Estimated by a model fitted to DFT

We ran ML-estimated HSE06 on a Sn_C-Nᵢ pair in diamond (carbon) and found that its binding energy Eb for Sn_C[0] + Nᵢ[1+] → (Sn_C-Nᵢ)[1+] (energy released on pairing) is 1.13 eV.
We ran ML-predicted HSE06 on a vacancy of O next to interstitial C in wurtzite ZnO [P63mc] and found that its binding energy Eb for v_O[0] + Cᵢ[0] → (v_O-Cᵢ)[0] (energy released on pairing) is 1.08 eV.